# Machine-learning estimates for materials that may not exist (not simulated directly)

Q: What does ML-r²SCAN+U+rVV10 shifted to the HSE06 gap give for C4H6CoO6 [P21/c]?
A: The constringence is 51.9.

Task: estimate the ML-r²SCAN+U+rVV10 shifted to the HSE06 gap result for monoclinic CsPbCoF₅ [C2/c, #15].
Answer: constringence 43.1

Q: What does ML-r²SCAN shifted to the HSE06 gap give for rhombohedral LuSc₃(BO₃)₄ [R32, #155]?
A: The constringence is 56.3.

Task: estimate the ML-r²SCAN shifted to the HSE06 gap result for monoclinic RbNaAgH₃ [P2₁/m, #11].
Answer: constringence 11.2

Q: What does ML-r²SCAN shifted to the HSE06 gap give for Li2PaTaO6 [P-1]?
A: The constringence is 36.0.

Q: What does ML-r²SCAN+rVV10 shifted to the HSE06 gap give for triclinic C₁₆H₁₈CuO₁₀ [P1̄, #2]?
A: The constringence is 28.8.

Task: estimate the ML-r²SCAN shifted to the HSE06 gap result for rhombohedral GdSbO₄ [R3̄m, #166].
Answer: constringence 40.6

Task: estimate the ML-r²SCAN+rVV10 shifted to the HSE06 gap result for triclinic C₁₂H₁₅Cl₃ [P1̄, #2].
Answer: constringence 34.4

Task: estimate the ML-r²SCAN shifted to the HSE06 gap result for Bi(OH)2Cl [P21/m].
Answer: constringence 27.3

Task: estimate the ML-r²SCAN shifted to the HSE06 gap result for monoclinic FrReO₃S [P2₁/c, #14].
Answer: constringence 18.3

Q: What does ML-r²SCAN shifted to the HSE06 gap give for orthorhombic AlC₆N₉ [Cmcm, #63]?
A: The constringence is 30.9.

Task: estimate the ML-r²SCAN shifted to the HSE06 gap result for rhombohedral Na₂LiScCl₆ [R3, #146].
Answer: constringence 35.7

Q: What does ML-r²SCAN+rVV10 shifted to the HSE06 gap give for Li3NiCl6 [C2]?
A: The constringence is 7.8.

Q: What does ML-r²SCAN shifted to the HSE06 gap give for LaBiV2O8 [I-4m2]?
A: The constringence is 22.2.

Task: estimate the ML-r²SCAN shifted to the HSE06 gap result for monoclinic Li₄Ga₃Si₃S₁₂Cl [Cc, #9].
Answer: constringence 25.1

Task: estimate the ML-r²SCAN+rVV10 shifted to the HSE06 gap result for monoclinic C₆H₂NF₅ [Cc, #9].
Answer: constringence 22.0